RaTiO3 in Pm-3m, No. 221, temperature: 300 by ML-r2SCAN => mean κ_lat at 300 K with no phonon–isotope scattering (r2SCAN phonon BTE) 5.7 W/mK